Surrogate-model predictions

compound	method	remark	work of separation [J/m²]
Pm-3m TlCl(100)/F-43m LiAlSi(100) junction	ML-predicted r2SCAN+rVV10	-	0.74
I4/m Ta4N5(001) on Ia-3 AgSbF6(100)	ML-predicted r2SCAN+rVV10	this method failed a lab check: work of separation	2.77
P6_3/mmc Ta4AlC3(0001)/P6_3/mmc CaIn2P2(0001) junction	ML-predicted r2SCAN+rVV10	this method failed a lab check: work of separation	2.68
Mg(0001) coating on VSi2(0001)	ML-predicted r2SCAN+rVV10	this method has passed no lab check, and failed one on pairs that react	1.95
Pnma NiGe(011) on Pnma HfSi(210)	ML-predicted r2SCAN+rVV10	-	2.58
Immm V3B4(001)/Fm-3m Cu(110) junction	ML-predicted r2SCAN+rVV10	-	3.93
Ru(0001) coating on Nb-terminated Nb2AlC(0001)	ML-predicted r2SCAN+rVV10	this method has passed no lab check, and failed one on pairs that react	5.87